Values estimated by a neural network (not simulated directly):

When NaSnB$_6$ (Cmce, no. 64) is calculated with ML-DFT-r2SCAN, the c$_v$ at 298 K is 0.599 J/g·K.
We ran ML-DFT-r2SCAN on Fe$_2$Ni$_3$Ge$_3$Ir$_2$Pt$_6$ (P2$_1$/c, no. 14) and found that its c$_v$ at 298 K is 0.184 J/g·K.
We ran ML-DFT-r2SCAN on LaGa$_2$CrO$_6$ (C2/c, no. 15) and found that its c$_v$ at 298 K is 0.442 J/g·K.
We ran ML-DFT-r2SCAN on CdRhIn (P$\bar{6}$2m, no. 189) and found that its c$_v$ at 298 K is 0.222 J/g·K.
We ran ML-DFT-r2SCAN on Ba$_5$Ta$_2$O$_{10}$ (C2, no. 5) and found that its c$_v$ at 298 K is 0.294 J/g·K.
We ran ML-r²SCAN+rVV10 on Li$_4$CaSi$_2$Hg$_2$Te$_{10}$ (I$\bar{4}$2m, no. 121) and found that its c$_v$ at 298 K is 0.247 J/g·K.
We ran ML-r²SCAN+rVV10 on CuSbTe$_2$ (C2, no. 5) and found that its c$_v$ at 298 K is 0.220 J/g·K.
We ran ML-r²SCAN+U on Pd$_3$H$_2$F$_4$ (P4$_2$/mnm, no. 136) and found that its c$_v$ at 298 K is 0.415 J/g·K.
When Hf$_9$AlS$_3$N$_{11}$ (P$\bar{1}$, no. 2) is calculated with ML-DFT-r2SCAN, the c$_v$ at 298 K is 0.245 J/g·K.
When Ba$_2$LaF$_7$ (P2$_1$/c, no. 14) is calculated with ML-DFT-r2SCAN, the c$_v$ at 298 K is 0.416 J/g·K.
When SnGeSi$_2$ (I$\bar{4}$2d, no. 122) is calculated with ML-DFT-r2SCAN, the c$_v$ at 298 K is 0.355 J/g·K.
We ran ML-DFT-r2SCAN on InFe23Si3As6 (Fm-3m) and found that its c$_v$ at 298 K is 0.386 J/g·K.
We ran ML-DFT-r2SCAN on BaCa$_3$F$_8$ (Cmm2, no. 35) and found that its c$_v$ at 298 K is 0.655 J/g·K.
We ran ML-DFT-r2SCAN on I$_2$GaSi (I$\bar{4}$2d, no. 122) and found that its c$_v$ at 298 K is 0.267 J/g·K.
When La$_2$Y$_3$Zr$_5$P$_5$ (P$\bar{1}$, no. 2) is calculated with ML-r²SCAN+rVV10, the c$_v$ at 298 K is 0.299 J/g·K.
When CuGeNi2Te4 (I-42m) is calculated with ML-r²SCAN+rVV10, the c$_v$ at 298 K is 0.249 J/g·K.
We ran ML-r²SCAN+rVV10 on CuCeP2S6 (C2) and found that its c$_v$ at 298 K is 0.471 J/g·K.
We ran ML-DFT-r2SCAN on KRbRe$_2$O$_8$ (Cm, no. 8) and found that its c$_v$ at 298 K is 0.366 J/g·K.
When Gd$_4$Hf$_3$O$_{12}$ (P$\bar{1}$, no. 2) is calculated with ML-DFT-r2SCAN, the c$_v$ at 298 K is 0.277 J/g·K.
We ran ML-DFT-r2SCAN on BaTi$_2$F$_{10}$ (C2/c, no. 15) and found that its c$_v$ at 298 K is 0.637 J/g·K.
When Zr$_5$GaSn$_3$ (P6$_3$/mcm, no. 193) is calculated with ML-DFT-r2SCAN, the c$_v$ at 298 K is 0.243 J/g·K.
When Mn4InBS6O25 (P-3) is calculated with ML-DFT-r2SCAN, the c$_v$ at 298 K is 0.626 J/g·K.
We ran ML-DFT-r2SCAN on CoPd$_3$ (P$\bar{6}$m2, no. 187) and found that its c$_v$ at 298 K is 0.252 J/g·K.
When Li$_2$VO(SO$_4$)$_2$ (I4cm, no. 108) is calculated with ML-r²SCAN+U, the c$_v$ at 298 K is 0.827 J/g·K.
We ran ML-r²SCAN+rVV10 on CoSeF (P3m1, no. 156) and found that its c$_v$ at 298 K is 0.436 J/g·K.
We ran ML-DFT-r2SCAN on CaHf$_8$Mg$_2$O$_{19}$ (R3c, no. 161) and found that its c$_v$ at 298 K is 0.316 J/g·K.
We ran ML-r²SCAN+U+rVV10 on MnCl$_2$ (P$\bar{3}$m1, no. 164) and found that its c$_v$ at 298 K is 0.558 J/g·K.
We ran ML-DFT-r2SCAN on NaSrLiGeS4 (Pm) and found that its c$_v$ at 298 K is 0.570 J/g·K.
We ran ML-r²SCAN+rVV10 on K$_3$Ge$_4$ (Fdd2, no. 43) and found that its c$_v$ at 298 K is 0.416 J/g·K.
We ran ML-DFT-r2SCAN on CsGaHP$_3$O$_{10}$ (P1, no. 1) and found that its c$_v$ at 298 K is 0.533 J/g·K.
We ran ML-DFT-r2SCAN on La$_7$Gd$_9$Si$_8$O$_{40}$ (C2, no. 5) and found that its c$_v$ at 298 K is 0.366 J/g·K.
When Ti3Fe7Ge3B3 (P4/nmm) is calculated with ML-DFT-r2SCAN, the c$_v$ at 298 K is 0.426 J/g·K.